Output of a DFT surrogate for known or invented materials

crystal & method & remark & electron barrier [eV] \\
\hline
MnPd(101) [P4/mmm] on GaF3(0001) [R-3c] & ML-r²SCAN+rVV10 with HSE06 band edges & this method failed a lab check & 2.08 \\
P42/mnm TaO2(101) on R-3m CuInO2(01-12) & ML-r²SCAN+rVV10 with HSE06 band edges & this method failed a lab check & -0.02 \\
Mo3B2(100) [P4/mbm] on InGaN2(100) [Pmc21] [wurtzite (11-20)] & ML-r²SCAN+rVV10 with HSE06 band edges & this method failed a lab check & -0.19 \\
HfC(100) [Fm-3m] on Lu2SiO5(11-1) [C2/c] & ML-r²SCAN+rVV10 with HSE06 band edges & this method failed a lab check & 2.54 \\
YB2(10-10) [P6/mmm] on Ba2TiO4(010) [P21/c] & ML-r²SCAN+rVV10 with HSE06 band edges & this method failed a lab check & 2.24 \\
Rh2P(111) [Fm-3m] on BaPdS2(010) [Cmcm] & ML-r²SCAN+rVV10 with HSE06 band edges & this method failed a lab check & 0.13 \\
ZrW2(110) [Fd-3m] on SrSi6N8(110) [Imm2] & ML-r²SCAN+rVV10 with HSE06 band edges & this method failed a lab check & 1.84 \\
MoO2(10-1) [P21/c] on Na2S(111) [Fm-3m] & ML-r²SCAN+rVV10 with HSE06 band edges & this method failed a lab check & 2.91 \\